According to ML-r²SCAN+SOC, BTiNbO6 (P42nm) has a spin splitting ΔCB of 0.0 meV. At the ML-r²SCAN+SOC level, B8H4Cl16O2 (P21/c) shows a spin splitting ΔCB of 0.0 meV. According to ML-r²SCAN+SOC, C8H10N4NiO6S2 (C2) has a spin splitting ΔCB of 0.0 meV. According to ML-r²SCAN+SOC, ordered Ca2Te0.5Se1.5AsAu (#2) has a spin splitting ΔCB of 0.0 meV. According to ML-r²SCAN+SOC, B8H10SN3 (#113) has a spin splitting ΔCB of 0.0 meV. At the ML-r²SCAN+SOC level, Na2CdSnS4 (#5) shows a spin splitting ΔCB of 0.0 meV. According to ML-r²SCAN+SOC, Sb(TeO3)F (#62) has a spin splitting ΔCB of 0.0 meV. At the ML-r²SCAN+SOC level, SrGeN2 (#122) shows a spin splitting ΔCB of 0.1 meV. At the ML-r²SCAN+SOC level, NaGaSi2O6 (P21/c) shows a spin splitting ΔCB of 0.0 meV. According to ML-r²SCAN+SOC, Ca2HgCl6 (#215) has a spin splitting ΔCB of 0.0 meV. According to ML-r²SCAN+SOC, BaCrSi3P2N4 (#14) has a spin splitting ΔCB of 0.0 meV. At the ML-r²SCAN+SOC level, IrIn6Ge2O9 (Fm-3m) shows a spin splitting ΔCB of 0.0 meV. At the ML-r²SCAN+SOC level, C6F7BrClN (P-1) shows a spin splitting ΔCB of 0.0 meV. At the ML-r²SCAN+SOC level, Zn3In4Ga2Se12 (#36) shows a spin splitting ΔCB of 0.0 meV. At the ML-r²SCAN+SOC level, C6H7SLiN (#2) shows a spin splitting ΔCB of 0.0 meV. At the ML-r²SCAN+SOC level, MgSb2P2OsSe7 (#2) shows a spin splitting ΔCB of 0.0 meV. At the ML-r²SCAN+SOC level, Rb2SeBr2Cl4 (#87) shows a spin splitting ΔCB of 0.0 meV. According to ML-r²SCAN+SOC, C15H15IN2O4 (#9) has a spin splitting ΔCB of 0.2 meV. At the ML-r²SCAN+SOC level, LaHTe (#194) shows a spin splitting ΔCB of 0.0 meV. According to ML-r²SCAN+SOC, YLiMgTe3 (#11) has a spin splitting ΔCB of 0.0 meV. According to ML-r²SCAN+SOC, ordered Cs0.4Rb0.6Na2InBr4 (#44) has a spin splitting ΔCB of 1.9 meV. According to ML-r²SCAN+SOC, C18H15ClF3AgS (P1) has a spin splitting ΔCB of 0.0 meV. According to ML-r²SCAN+SOC, C13H14Cl6O3 (P-1) has a spin splitting ΔCB of 0.0 meV. According to ML-r²SCAN+SOC, RbTaNb2O8 (#15) has a spin splitting ΔCB of 0.0 meV.